ML-r²SCAN+rVV10 with HSE06 band edges gives a cubic LiCl(100)/cubic C(100) stack an electron barrier from the substrate into the film of 1.41 eV. ML-DFT (r2SCAN) gives Ca3 Co6 In14 Pd1 Si10 in #38 a luminous transmittance of a 10 nm thick film of 16.0 %. ML-r²SCAN+rVV10 gives Nb5 Sn1 Te1 Ti1 in #25 a volume per atom of 18.4 Å^3/atom. ML-DFT (r2SCAN) gives In1 Ir2 Rh3 Sn3 Ti3 in #98 a magnetization of 0.013 T. ML-DFT (r2SCAN) gives As2 Be1 in #96 an estimated direct-gap volume deformation potential aV of 0.66 eV. ML-r²SCAN+rVV10 predicts that Ta2NbO6 in C2/m has an ε2^inter(0.75 eV) of 4.26. ML-r²SCAN+rVV10 predicts that Fm-3m RbF(100) on R-3m YOF(0001) has an interfacial dipole energy of -1.58 eV. ML-r²SCAN shifted to the HSE06 gap predicts that Cr1 Fe1 In1 O6 in #102 has a refractive index n (λ → ∞) of 2.93. ML-r²SCAN+rVV10 gives Tl(0001) deposited on Y2Si2O7(111) (thortveitite type) an interfacial distance of 2.47 Å. ML-DFT (r2SCAN) predicts that Co2 H9 Rb3 in #194 has a volume per atom of 14.6 Å^3/atom. ML-DFT (r2SCAN) gives Br2 Ni2 O5 Te2 in #81 a F_vib(50 K) of 52.1 meV atom⁻¹. ML-DFT (r2SCAN) predicts that Nb1 S3 V1 in #2 has a localized surface plasmon resonance quality factor −ε1/ε2 at 633 nm of 0.01.